Properties predicted by machine learning for real and hypothetical materials

ML-DFT-HSE06 predicts that monoclinic silver cadmium chloride (Ag2CdCl4) (C2) has an estimated energy band gap of 3.17 eV. ML-DFT-HSE06 predicts that orthorhombic potassium copper oxide (K2CuO2) (Immm) has an estimated energy band gap of 3.08 eV. ML-G0W0 with spin-orbit coupling predicts that monoclinic La4Si2PO8Cl (P21/m) has an estimated energy band gap of 3.84 eV. ML-DFT-HSE06 gives SrTa4O11 (P6322) an estimated energy band gap of 5.12 eV. ML-DFT-HSE06 gives AcInN2 (P4/nmm) an estimated energy band gap of 0.83 eV. ML-DFT-HSE06 gives K2LaTi5O11N (P21/m) an estimated energy band gap of 3.59 eV. ML-HSEsol gives monoclinic silver erbium sodium bromide (Ag2ErNaBr6) (P21/c) (remark: 4f levels left out) an estimated energy band gap of 4.09 eV. ML-DFT-HSE06 gives tetragonal thorium bismuth nitride (Th3Bi2N2) (I4/mmm) an estimated energy band gap of 0.00 eV. ML-DFT-HSE06 predicts that Rb2NaAgS2 (Ibam) has an estimated energy band gap of 2.62 eV. ML-DFT-HSE06 gives monoclinic cesium calcium protactinium sulfide (Cs3Ca2PaS6) (C2/m) an estimated energy band gap of 3.36 eV. ML-DFT-HSE06 gives Cs2CrCuF6 (I4/mmm) an estimated energy band gap of 2.91 eV. ML-DFT-HSE06 gives trigonal K6Sr2Y4Bi4O13 (P-3m1) an estimated energy band gap of 0.20 eV. ML-DFT-HSE06 predicts that monoclinic MnRh2TeO8 (C2/m) has an estimated energy band gap of 0.05 eV. ML-DFT-HSE06 predicts that Ta2Co2GaP (I-42d) has an estimated energy band gap of 1.48 eV. ML-HSEsol predicts that triclinic NaBe15Zn15GaTe32 (P1) has an estimated energy band gap of 2.30 eV. ML-DFT-HSE06 gives trigonal TiMn2NbNi2Se8 (P-3m1) an estimated energy band gap of 0.00 eV. ML-DFT-HSE06 predicts that monoclinic lead hafnium titanium oxide (Pb4Hf3TiO12) (Pm) has an estimated energy band gap of 3.98 eV. ML-DFT-HSE06 gives monoclinic Ba3GeO (P21/m) an estimated energy band gap of 0.30 eV. ML-HSEsol gives tetragonal mercury magnesium selenide (Hg3MgSe4) (I-42m) an estimated energy band gap of 0.74 eV. ML-GW (G0W0@HSE06) predicts that triclinic Y7ZrSi8O28 (P1) has an estimated energy band gap of 3.03 eV. ML-DFT-HSE06 gives tetragonal magnesium cadmium zinc sulfide (MgCdZn2S4) (P-42m) an estimated energy band gap of 3.19 eV. ML-DFT-HSE06 gives monoclinic HfTi2Rh3PdAs4 (Pm) an estimated energy band gap of 0.00 eV. ML-G0W0 with spin-orbit coupling predicts that orthorhombic calcium palladium platinum oxide (CaPdPt2O6) (Cmmm) has an estimated energy band gap of 1.59 eV. ML-DFT-HSE06 predicts that orthorhombic BNbReO6 (Pna21) has an estimated energy band gap of 1.89 eV. ML-DFT-HSE06 predicts that trigonal Mg3Ta3Ge3O11 (P3m1) has an estimated energy band gap of 0.00 eV. ML-DFT-HSE06 gives C16H20N2OS (P-1) an estimated energy band gap of 3.94 eV. ML-GW (G0W0@HSE06) predicts that cubic indium gallium phosphide (In3GaP4) (P-43m) has an estimated energy band gap of 1.77 eV. ML-DFT-HSE06 gives orthorhombic lithium yttrium zinc sulfide (LiYZnS3) (Cmcm) an estimated energy band gap of 3.39 eV. ML-DFT-HSE06 gives SbBiSc2(BO3)4 (P-1) an estimated energy band gap of 4.51 eV. ML-DFT-HSE06 predicts that cubic rubidium lanthanum plutonium oxide (Rb2LaPuO6) (Fm-3m) has an estimated energy band gap of 3.31 eV. ML-DFT-HSE06 gives CuBaS2 (P63/mmc) an estimated energy band gap of 0.00 eV. ML-DFT-HSE06 predicts that cubic terbium gallium oxide (Tb3Ga5O12) (Ia-3d) (remark: 4f levels left out) has an estimated energy band gap of 5.29 eV.